Formula  Symmetry  Case  Method  Remark  Result
TiSi2(010) (Fddd)/cubic CdS(110), lattice match 2  -  -  ML-r²SCAN+rVV10  this method failed a lab check  W_sep 1.19 J m-2
MgNiF5  C2/c, #15  neutral magnesium vacancy (V_{Mg}), Mg-rich  ML-r²SCAN+U  -  formation energy E_f 12.34 eV